This document contains no calculations or measurements, only machine-learned estimates of what each named method would give. Some random noise has been added.

Modelling Si at a site normally held by Ge placed at the BaSi-on-Ge(111) interface (remark: an idealized interface) with ML-predicted r2SCAN, one finds that the energy of segregation (dopant at the optimal interface site minus dopant in the semiconductor) is about -0.1 eV.
Property: bulk-to-interface transfer energy (dopant energy at the best interface site minus that in the semiconductor); system: an interstitial Li atom at the Hf3Si2 (U3Si2 type)/Si(111) interface (remark: an idealized interface); ML-predicted r2SCAN value: -0.79 eV.
In the case of an extra Zn atom between lattice sites sitting between the PdGa5 (relaxed from COD 1522867) film and the Si(110) surface (remark: an idealized interface), the segregation energy (negative when the best interface site is more stable than a site inside the semiconductor) from ML-predicted r2SCAN is -1.67 eV.
For an interstitial Zn atom where Re (hcp) meets Si(001) (remark: an idealized interface), the ML-predicted r2SCAN dopant segregation energy (best interface site relative to the semiconductor interior, negative if the interface is preferred) is -1.78 eV.
Within the ML-predicted r2SCAN approximation, the interface segregation energy for the Cl_i defect sitting between the NiSi film and the SiGe(001) surface (remark: an idealized interface) takes the value -2.6 eV.
